According to ML-r²SCAN+rVV10 with HSE06 band edges, Mo(110) on TiO2-terminated SrTiO₃(001) has an electron barrier of 0.12 eV.

At the ML-r2SCAN meta-GGA level, crystalline Ta3HfN4 on amorphous HfO2 with 4.5 O/nm² between them (remark: a learned potential made the glass; this method failed a lab check) shows an effective work function of 4.46 eV.

According to an ML model of the study of adsorption in HSE06 (starting from r²SCAN's structures), the (121) facet of MgAgAl (Imma, orthorhombic) has an adsorption energy of Cl by HSE06 of -1.72 eV.

According to ML-r²SCAN with hybrid band edges, the 4H-SiC–amorphous Mg₀.₆Zr₀.₄O₁.₄ interface (remark: a learned potential made the glass; this method failed a lab check) has an electron barrier of 0.46 eV.

According to ML-r2SCAN meta-GGA, Sr₁₀Al₆Sb₄Pb₅O₁₅ (P222, orthorhombic) (remark: without LO-TO splitting) has a highest zone-center phonon of 841 cm⁻¹.

At the ML-r²SCAN+rVV10 with HSE06 band edges level, cubic NaCl(100) on top of α-ThSiO₄(100) shows a valence offset (film less substrate) of -0.01 eV.

At the ML-r²SCAN+rVV10 level, Ga(010) on WSi₂(001) (remark: this method failed a lab check) shows a work of separation of 2.29 J/m².

According to ML-r2SCAN meta-GGA, Y2In on AlGaAs2(110) has an interface energy of -1.28 J/m².

According to ML-r²SCAN+U, DyV2O4 (Fddd) has an electron effective mass of 2.59 electron masses.

At the ML-r2SCAN meta-GGA level, Cu₂GeSeS₂ (Cmc2₁, orthorhombic) shows a formation energy of -0.36 eV per atom.

According to ML-r²SCAN+rVV10, BaAl₂Si₃O₁₀ (P4/mcc, tetragonal) has a bulk modulus of 79 GPa.

According to ML-r²SCAN+rVV10, the Ru(101̄0)/ML Sb₂Te₃ junction has a unrelaxed work of separation of 3.45 J/m².

At the ML-r²SCAN+rVV10 level, Fr₄La₃BRuS₁₀ (R3̄m, rhombohedral) (at a temperature of 300 K) shows an isotopically pure lattice thermal conductivity of 0.74 W/(m K).

According to ML-r²SCAN+rVV10, amorphous Ta₀.₆₇Si₀.₂₆Al₀.₀₇O₂.₃ (remark: a learned potential made the glass) has a formation energy of -3.01 eV/atom.

At the ML-r2SCAN meta-GGA level, Ba₃Ni₂H₉ (R3̄m, rhombohedral) shows a bulk modulus of 46.4 GPa.

At the ML model of the study of a defect (r²SCAN, against HSE06's band edges) level, H at an interstitial site in antifluorite Mg₂C (remark: further charges may be stable) shows a defect's formation energy in mid-gap, under the growth that favours it of 0.70 eV.

According to ML-r²SCAN+rVV10, Ba₃Ge₂P₄ (C2/c, monoclinic) has a shear modulus of 26.6 GPa.

At the ML-RPBE level, the (0001) facet of V₃Pt₁₀Hg₂ (P3m1, trigonal) shows an adsorption energy of H by RPBE of -0.07 eV.

At the ML-r2SCAN meta-GGA level, a neutral missing N atom in Ti₃CN₂ (P3̄m1, trigonal) (N-rich) shows a formation energy of 2.93 eV.

According to ML-HSE06 hybrid DFT, Sr on Ge's site in ZnGeP2 (I-42d) (remark: further charges may be stable) has a transition level above valence band (0/-1) of 0.35 eV.

According to ML-r²SCAN+rVV10 with HSE06 band edges, rhombohedral KLaS₂(101̄4) on top of TiO₂(100) (P4₂/mnm), lattice match 2 has a valence offset (film less substrate) of 1.79 eV.

According to ML-HSE06 + SOC, the InₓAl₁₋ₓAs (x = 0.875)/ZnTe interface on ZnTe(001) (remark: this method failed a lab check) has a hole barrier from the first layer into the second of 0.04 eV.

At the ML-r²SCAN+rVV10 level, C4H12O10Zn (R3) shows a shear modulus of 10.3 GPa.

According to ML-r²SCAN+rVV10 with HSE06 band edges, Pb(001) on YTaO₄(010) has an electron barrier of 1.06 eV.